Approximate values: calculated results with some random noise added.

Within the approximate hybrid DFT (HSE06) approximation, the energy of the highest saddle point for an impurity jump for N migration by the vacancy mechanism in Ge (Fd-3m, diamond-cubic, on Ge's site, paired with a vacancy of Ge, charge -2, unpaired electrons: 1) (remark: The search reached its limit of time before it had tried every likely hop, so a lower path is likelier than usual; r2SCAN's barrier changed by +0.30 eV from the smaller supercell to the larger, so it may not be converged in the cell's size; At the lowest form or the saddle a carrier is only weakly bound, and spreads over much of the supercell) takes the value 2.53 eV.
At the approximate DFT (r2SCAN) level, the energy of the highest saddle point for an impurity jump for Mg migration by the vacancy mechanism in GaAs (F-43m, zinc-blende, on Ga's site, paired with a vacancy of Ga, charge -4) (remark: The guest and the vacancy have formal charges of one sign, so they may repel, and be kept together only by the definition; In r2SCAN a form with the empty site further from the guest, or the host further rearranged, lies up to 0.2 eV below the lowest compact form; The r2SCAN search in 216 sites also met a path whose top is at only about 1.8 eV) is about 1.06 eV.
Checked the approximate DFT (r2SCAN) energy of the highest saddle point for an impurity jump for the In–vacancy pair moving on the Y sublattice in rhombohedral YOF (No. 166, triply negative) and got about 1.94 eV.
As for the Be–vacancy pair moving on the Al sublattice in corundum Al₂O₃ (No. 167, net charge -4) (remark: The guest and the vacancy have formal charges of one sign, so they may repel, and be kept together only by the definition), the energy of the highest saddle point for an impurity jump with approximate hybrid DFT (HSE06) comes out at 1.06 eV.
The approximate hybrid DFT (HSE06) energy of the highest saddle point for an impurity jump for Ti migration by the vacancy mechanism in ZnO (P63mc, wurtzite, on Zn's site, paired with a vacancy of Zn, charge 0) is about 1.1 eV.
Here the energy of the highest saddle point for an impurity jump for the Cl–vacancy pair moving on the F sublattice in fluorite-type CaF₂ (No. 225, singly positive) is given by approximate DFT (r2SCAN) as about 0.23 eV.
At the approximate DFT (r2SCAN) level, the energy of the highest saddle point for an impurity jump for the Zn–vacancy pair moving on the B sublattice in zinc-blende BAs (No. 216, net charge -4) (remark: The guest and the vacancy have formal charges of one sign, so they may repel, and be kept together only by the definition; In r2SCAN a form with the empty site further from the guest, or the host further rearranged, lies up to 0.2 eV below the lowest compact form; The r2SCAN search in 216 sites also met a path whose top is at only about 3.1 eV) is about 1.8 eV.
Going by approximate DFT (r2SCAN), the energy of the highest saddle point for an impurity jump for the Ge–vacancy pair moving on the Ga sublattice in GaAs (doubly negative) should be about 2.43 eV.
The energy of the highest saddle point for an impurity jump that approximate hybrid DFT (HSE06) assigns to the Ta–vacancy pair moving on the Sn sublattice in rutile SnO₂ (No. 136, triply negative) is 3.33 eV.
System: the Sc–vacancy pair moving on the Ca sublattice in fluorite-type CaF₂ (No. 225, singly negative); functional: approximate DFT (r2SCAN); energy of the highest saddle point for an impurity jump: 2.09 eV.
We report the approximate hybrid DFT (HSE06) energy of the highest saddle point for an impurity jump for the Fe–vacancy pair moving on the Sc sublattice in bixbyite Sc₂O₃ (No. 206, triply negative, unpaired electrons: 5) as about 1.68 eV.
In the case of the Cl–vacancy pair moving on the O sublattice in rhombohedral LaAlO₃ (No. 167, triply positive) (remark: The guest and the vacancy have formal charges of one sign, so they may repel, and be kept together only by the definition), the energy of the highest saddle point for an impurity jump from approximate DFT (r2SCAN) is about 1.3 eV.
The approximate hybrid DFT (HSE06) prediction for the energy of the highest saddle point for an impurity jump of the Y–vacancy pair moving on the Al sublattice in corundum Al₂O₃ (No. 167, triply negative) is 2.22 eV.
Approximate hybrid DFT (HSE06) predicts the energy of the highest saddle point for an impurity jump for the Si–vacancy pair moving on the Ga sublattice in GaAs (doubly negative) to be about 2.3 eV.
For reference, the approximate DFT (r2SCAN) energy of the highest saddle point for an impurity jump for the Zn–vacancy pair moving on the Ni sublattice in Ni is about 0.55 eV.
